A fitted model's guesses for known or invented materials (not first-principles results):

At the ML-r2SCAN level, Mn2RhAg3 [Cmmm] shows a speed of sound (longitudinal) of 4.38 km s⁻¹. At the ML-r2SCAN level, KNa2Pd3Cl9 [P3m1, #156] shows a speed of sound (longitudinal) of 3.02 km s⁻¹. According to ML-r2SCAN, CuPd4In3 [I4/mmm, #139] has a speed of sound (longitudinal) of 4.12 km s⁻¹. According to ML-r2SCAN, Hf3Zn2In4 [C2/m, #12] has a speed of sound (longitudinal) of 4.13 km s⁻¹.